According to ML-r2SCAN with HSE06 band edges, the Si (100)–CuS interface (remark: this method failed a lab check) has an electron Schottky barrier of 0.34 eV.